Approximate values from a learned model for known or invented materials:

Q: What does ML-r2SCAN meta-GGA give for AuNi2Ca2 (Immm)?
A: The elastic constant (C66) is 48.1 GPa.

Q: What does ML-r2SCAN+rVV10 give for GaMnCa2S5 (Cmc21)?
A: The elastic constant (C66) is 33.7 GPa.

Task: estimate the ML-r2SCAN meta-GGA result for Zr2Pt7Au (Amm2).
Answer: elastic constant (C66) 95.4 GPa

Task: estimate the ML-r2SCAN+U result for MnGaI3 (Pnma).
Answer: elastic constant (C66) 11.0 GPa

Q: What does ML-r2SCAN meta-GGA give for V5NbSb2 (P-4m2)?
A: The elastic constant (C66) is 73.9 GPa.

Q: What does ML-r2SCAN meta-GGA give for LaY3B24 (Cmmm)?
A: The elastic constant (C66) is 80.7 GPa.

Q: What does ML-r2SCAN meta-GGA give for dyscrasite (Ag3Sb) (Pmm2)?
A: The elastic constant (C66) is 16.1 GPa.

Q: What does ML-r2SCAN meta-GGA give for NiGaSc (Cmcm)?
A: The elastic constant (C66) is 55.1 GPa.

Task: estimate the ML-r2SCAN meta-GGA result for Tm6C2OS3 (C2/m).
Answer: elastic constant (C66) 84.5 GPa

Q: What does ML-r2SCAN meta-GGA give for Hf3Ti10MnAl12Sb2Pd12 (P-1)?
A: The elastic constant (C66) is 71.7 GPa.

Q: What does ML-r2SCAN+rVV10 and r2SCAN give for ZnCa2SbAs (Cmc21)?
A: The elastic constant (C66) is 36.0 GPa.

Q: What does ML-r2SCAN meta-GGA give for La4MnFe6Ni6Rh6 (Pm)?
A: The elastic constant (C66) is 50.3 GPa.

Task: estimate the ML-r2SCAN meta-GGA result for Au8Pd8FeTi (Cmm2).
Answer: elastic constant (C66) 51.2 GPa

Q: What does ML-r2SCAN meta-GGA give for Yb2WO6 (P2/c)?
A: The elastic constant (C66) is 77.1 GPa.

Task: estimate the ML-r2SCAN+rVV10 result for Sb2S3 (Pnma).
Answer: elastic constant (C66) 20.7 GPa

Q: What does ML-r2SCAN meta-GGA give for Ce3SiC3 (Cmcm)?
A: The elastic constant (C66) is 57.1 GPa.